Estimates for ideal, clean interfaces

the TaIr3(111) [Pm-3m]/CuBSe2(103) [I-42d] interface was studied in estimated r2SCAN+rVV10 (remark: this method failed a lab check: work of separation), where its work of separation (WoS) equals 1.8 J m⁻².
Fm-3m Pt(100) on Fm-3m LaTe(100) was studied in estimated r2SCAN+rVV10, where its work of separation (WoS) equals 3.2 J m⁻².
P4/mmm MnIr(110) on I-42d AgInSe2(110) was studied in estimated r2SCAN+rVV10 (remark: this method failed a lab check: work of separation), where its work of separation (WoS) equals 2 J m⁻².
the RuAl(100) [Pm-3m]/ZrO2(11-1) [P2_1/c] interface was studied in estimated r2SCAN+rVV10 (remark: this method failed a lab check: work of separation), where its work of separation (WoS) equals 2.2 J m⁻².